Estimates, from a fitted model

Columns: ML-estimated energy gap [eV]; ML-estimated average volume per atom [Å³/atom]; ML-estimated θ_D [kelvin]
GaCu0.92K0.08O2: 2.53 11.47 470
As2BrFO2: 3.68 19.65 190
F4La20O63W12: 3.78 13.99 360
Co2O6ScYb: 1.54 9.88 510
Lu4O4Se4Ti: 0.29 18.31 260
As3Be4Na: 1.36 16.12 380
Ca2Ni(BO3)2: 4.21 10.56 570
AgGaGeO4: 3.36 14.44 280
AsS3Tl2: 1.86 26.7 140
Na2Ga2S4.92Cl0.08: 3.18 23.0 250
As2Ga3N: 1.16 18.35 390
LaMnO5V: 2.01 13.28 400
Au0.95Al0.05SeCl7: 2.26 28.1 120
CaFe3LaO7: 2.00 11.91 480
Rb2SnI1.9Br4.1: 1.90 37.4 120
BeSb: 0.67 19.03 360
Bi2Se0.83Te2.17: 0.24 32.6 170
Sn2SbS1.79Se0.21I3: 1.59 33.0 150
R-3m CaGeP2: 1.73 22.5 320
Cu2FP3: 1.33 15.72 350
P4/mmm ClErGd2O4: 4.93 16.41 320
Cs0.1Tl0.9SnI3: 1.96 40.3 110
I4_132 Ag3NiS2: 0.70 17.18 190
OPSbSr4: 1.49 28.2 270